Surrogate-model predictions

ML-estimated r²SCAN+rVV10 predicts that a W(110)/CaCO₃(10−14) stack (remark: this method failed a lab check: a work of adhesion's change between two substrates) has a W_sep of 0.88 J m-2.
ML-estimated r²SCAN+rVV10 predicts that P63/mmc GaS(0001) on P21/m ZrS3(001) has a W_sep of 0.24 J m-2.
ML-estimated r²SCAN+rVV10 predicts that the Fm-3m ScSe(100)/I-42d AgAlS₂(101) interface (remark: this method failed a lab check: work of separation) has a W_sep of 0.71 J m-2.
ML-estimated r²SCAN+rVV10 gives Pnma SrNbO3(010) on P-6m2 WC(10-10) a W_sep of 3.28 J m-2.
ML-estimated r²SCAN+rVV10 predicts that the Fm-3m AgBr(100)/P4/nmm SrHBr(001) interface has a W_sep of 0.58 J m-2.
ML-estimated r²SCAN+rVV10 gives the P6/mmm YCu₅(10-10)/Immm LiC(101) interface (remark: this method failed a lab check: work of separation) a W_sep of 1.39 J m-2.
ML-estimated r²SCAN+rVV10 predicts that the R-3m YOF(0001)/Pc Ag₂ZnSiS₄(010) interface has a W_sep of 0.49 J m-2.
ML-estimated r²SCAN+rVV10 predicts that Fd-3m Bi2Ir2O7(111) on P-3m1 Ni2In3(0001) has a W_sep of 1.61 J m-2.
ML-estimated r²SCAN+rVV10 predicts that CuAu(101) on TaN(11−20) (ε-TaN structure) (remark: this method has passed no lab check, and failed one on pairs that react) has a W_sep of 1.57 J m-2.
ML-estimated r²SCAN+rVV10 predicts that a Ce(111)/MoN(10−10) stack (remark: this method has passed no lab check, and failed one on pairs that react) has a W_sep of 3.16 J m-2.
ML-estimated r²SCAN+rVV10 predicts that P63/mmc Ru(0001) on Pm-3m Ti3InN(111) has a W_sep of 5.01 J m-2.
ML-estimated r²SCAN+rVV10 gives P63/mmc Hf2S(0001) on I4/mmm RbAgO(101) (remark: this method failed a lab check: work of separation) a W_sep of 0.65 J m-2.
ML-estimated r²SCAN+rVV10 predicts that I41md TaP(101) on Pm-3m SrMg(110) has a W_sep of 2.57 J m-2.
ML-estimated r²SCAN+rVV10 gives P4132 Ta3Al2C(100) on P213 RuGe(100) (remark: this method failed a lab check: work of separation) a W_sep of 4.16 J m-2.
ML-estimated r²SCAN+rVV10 predicts that P-62m TaN(10-10) on Fm-3m Pd(111) has a W_sep of 4.3 J m-2.
ML-estimated r²SCAN+rVV10 predicts that the I4/mcm CuAl₂(211)/Pnma Cr₃C₂(001) interface has a W_sep of 3.75 J m-2.
ML-estimated r²SCAN+rVV10 predicts that the Pnma BaI₂(100)/I4/mmm Na₂HgO₂(001) interface has a W_sep of 0.18 J m-2.
ML-estimated r²SCAN+rVV10 predicts that the Cmcm TiSi₂(010)/Fd-3m MgAl₂O₄(100) interface (remark: this method failed a lab check: work of separation) has a W_sep of 2.17 J m-2.
ML-estimated r²SCAN+rVV10 predicts that Re(0001) on TaSi2(10−11) (C40 structure) (remark: this method has passed no lab check, and failed one on pairs that react) has a W_sep of 4.16 J m-2.
ML-estimated r²SCAN+rVV10 gives the Cmcm La₃TaO₇(001)/I-42d CuAlSe₂(110) interface a W_sep of 1.32 J m-2.
ML-estimated r²SCAN+rVV10 predicts that the P-31m CdAs₂O₆(10-10)/Aea2 Si₂CN₄(100) interface has a W_sep of 1.76 J m-2.
ML-estimated r²SCAN+rVV10 gives the Fm-3m HfC(100)/P6₃/mmc V₂AlC(0001) interface a W_sep of 3.94 J m-2.
ML-estimated r²SCAN+rVV10 predicts that the P6₃/mcm Nb₅N₆(0001)/Pm-3m VRh₃(100) interface has a W_sep of 2.73 J m-2.
ML-estimated r²SCAN+rVV10 predicts that the I4/mmm Gd₂BiO₂(001)/P-1 HfZrO₄(101) [baddeleyite (-101)] interface (remark: this method failed a lab check: work of separation) has a W_sep of 2.23 J m-2.